Estimates, from a fitted model

# ML-estimated Debye temperature θ_D [K]; ML-estimated volume per atom [Å³ per atom]; ML-estimated hardness [GPa]; ML-estimated bulk modulus [GPa]
CsLiSe$_3$Zr: 190, 27.8, 1.72, 27
AlCMo: 564, 12.10, 6.6, 200
Sc2Zr2O7: 643, 11.97, 13.3, 180
CdGe$_4$Lu: 259, 20.5, 3.65, 74
FeLu$_2$Sn$_2$ (#12): 240, 22.2, 4.28, 80
As$_4$HfNi$_2$Pd$_2$Ti$_2$: 315, 15.74, 5.4, 140
Zr5MnS: 298, 19.75, 6.1, 120
Al$_7$LaNi$_3$: 494, 16.12, 8.6, 100
LiAl0.56Zn0.44: 445, 15.72, 2.62, 45
Mo$_5$Sn$_{1.01}$P$_{1.99}$: 385, 15.22, 9.4, 220
Mo$_3$Sb: 373, 16.59, 8.0, 210
Ce2Hf2N2O5: 424, 13.36, 12.5, 170
Cd$_3$NaNb$_4$O$_{12}$: 463, 12.28, 8.6, 180
B$_6$Ca$_3$H$_2$O$_{13}$ (#7): 555, 9.76, 6.1, 79
RbBa$_{0.05}$Ca$_{0.95}$P: 231, 32.7, 2.09, 28
Ir2Rh15Se15: 270, 17.01, 4.76, 140
HfPtTaTiZr: 246, 18.87, 6.2, 160
Co$_3$Cr$_4$Ir$_3$O$_{30}$Sb$_6$: 513, 10.76, 12.8, 210
Sb$_2$H$_6$C$_3$OCl$_{14}$: 151, 20.9, 0.71, 7.7
P-62m PrCdAl: 274, 24.4, 3.28, 63
BiLiO$_4$Sr$_2$: 308, 15.59, 4.30, 68
P4/mbm In2B2GePd5: 258, 14.30, 5.1, 150
Fe$_5$O$_6$Sr$_2$: 404, 12.76, 6.3, 110
Fe6Mo6C: 464, 12.67, 11.1, 260